Neural-network predictions for materials that may not exist (not first-principles results).

With ML-r²SCAN, we obtain for BaAl<sub>2</sub>Sb<sub>2</sub>O<sub>7</sub> (R32) (temperature: 300 K) a lattice thermal diffusivity of 1.5 mm²/s.
With ML-r²SCAN, we obtain for Zn<sub>2</sub>(TeO<sub>3</sub>)(TeO<sub>4</sub>) (P-1) (temperature: 300 K) a lattice thermal diffusivity of 1.1 mm²/s.
Calculations on Mg<sub>7</sub>Mn<sub>3</sub>Ni<sub>3</sub>C<sub>4</sub>O<sub>21</sub> (P-1) (temperature: 300 K) with ML-r2SCAN+U yield a lattice thermal diffusivity of 2.6 mm²/s.
Calculations on GdAl<sub>3</sub>O<sub>6</sub> (C2) (temperature: 300 K) with ML-r²SCAN yield a lattice thermal diffusivity of 2.6 mm²/s.
With ML-r2SCAN+rVV10, we obtain for K<sub>2</sub>PtS<sub>2</sub> (Immm) (temperature: 300 K) a lattice thermal diffusivity of 2.8 mm²/s.
With ML-r²SCAN, we obtain for LiTlZnSe2 (C2/m) (at 300 K) a lattice thermal diffusivity of 0.4 mm²/s.
Calculations on YCoCsS3 (Cmcm) (at 300 K) with ML-r²SCAN yield a lattice thermal diffusivity of 1.7 mm²/s.
Calculations on RbErS<sub>2</sub> (R-3m) (temperature: 300 K) with ML-r2SCAN+rVV10 yield a lattice thermal diffusivity of 3.3 mm²/s.